* Cu<sub>2</sub>ScCoO<sub>4</sub> [P-3m1], missing Cu atom (V<sub>Cu</sub>): ML-r²SCAN with HSE06 band edges (remark: further charges may be stable) (0/-) CTL above the VBM 0.19 eV
* BaCoP<sub>2</sub> [R-3m]: ML-DFT (r2SCAN) predicted electronic band gap 0.00 eV
* Ti3Pt5 on diamond(110): ML-r²SCAN with HSE06 band edges (remark: this method failed a lab check) electron barrier height 4.26 eV
* ScInO<sub>3</sub> [R-3], N substitutional on O (N<sub>O</sub>): ML-hybrid DFT (HSE06) (remark: further charges may be stable) (0/-) CTL above the VBM 2.32 eV
* Ca-terminated CaZrO<sub>3</sub> (010) (orthorhombic perovskite type) with a W (110) overlayer: ML-r²SCAN+rVV10 (remark: this method failed a lab check) interface separation energy 1.48 J/m2
* CoCr<sub>2</sub>Se<sub>4</sub> [Fd-3m]: ML-DFT (r2SCAN) m<sub>h</sub>* 1.01 mₑ
* HgCdS2 [Pna21], La on Hg's site, in the growth that favours it most: ML-r²SCAN+rVV10 with HSE06 band edges (remark: further charges may be stable) ΔH<sub>f</sub> (E<sub>F</sub> = E<sub>VBM</sub> + E<sub>g</sub>/2) 0.73 eV
* SnP<sub>3</sub> [Im-3]: ML-DFT (r2SCAN) average linear thermal expansivity at T = 300 K 10.7 ppm/°C
* Zn2SbCl2 [C2/m]: ML-hybrid DFT (HSE06) ε<sub>inf</sub> 5.27
* MgS/Si on Ge(110): ML-HSE06 + SOC (remark: this method failed a lab check) conduction-band edge of Si above that of MgS -0.66 eV
* amorphous Cu69Mg31 oxynitride with 6% N: ML-r²SCAN+rVV10 (remark: a learned potential made the glass) elastic modulus (E) 86 GPa
* Sb (01-12)/single-layer BiOBr contact: ML-r²SCAN+rVV10 unrelaxed work of separation W<sub>sep</sub> 0.27 J/m2
* Ba4PbS5 [I4], at 300 K: ML-DFT (r2SCAN) isotopically pure κ<sub>ph</sub> 1.49 W/(m·K)
* Cs2Li2ThTe4 [P3]: ML-r²SCAN and r²SCAN+rVV10 ε<sub>inf</sub> 5.16
* SrCdCu<sub>4</sub>Ge<sub>2</sub>S<sub>8</sub> [P6<sub>3</sub>]: ML-DFT (r2SCAN) (remark: without LO-TO splitting) highest phonon wavenumber at q = 0 (without LO–TO splitting) 403 cm⁻¹
* NiAl(110) on YOF(0001) (rhombohedral oxyfluoride structure): ML-r²SCAN+rVV10 with HSE06 band edges electron barrier height 2.77 eV